BCrSiO5 (Pnma, no. 62) by ML-r2SCAN (remark: without LO-TO splitting) => top optical phonon 1257 cm⁻¹
Bi3PdGe2O11 (Pnnn, no. 48) by ML-HSE06 => estimated band gap 0.15 eV
Na2Ca3SnP4 (Cm, no. 8) by ML-r2SCAN => mean electron mass 0.30 electron masses
RuBeGe (I4mm, no. 107) by ML-r2SCAN, quasi-harmonic to first order => mean linear thermal expansion at 300 K by r2SCAN 8.0 10⁻⁶/K